Rb2PdS2 (Immm, No. 71) by ML-r2SCAN+rVV10 → bulk modulus 38.4 GPa
Zn3SiAs2Pd12 (Pnma) by ML-r²SCAN → bulk modulus 159 GPa
Ba2Sr4InGa9Pd6 (P4mm, No. 99) by ML-r²SCAN → bulk modulus 50.5 GPa
PdB26N27 (P1) by ML-r²SCAN → bulk modulus 128 GPa
Na6CrW3O12 (C2/c, No. 15) by ML-r2SCAN+rVV10 → bulk modulus 107 GPa
Nb8ZnCo3C8 (C2/m) by ML-r²SCAN → bulk modulus 237 GPa
Ca2Te2As (R-3m, No. 166) by ML-r2SCAN+rVV10 → bulk modulus 33.4 GPa
HfNbNi6 (Pmm2) by ML-PBEsol → bulk modulus 221 GPa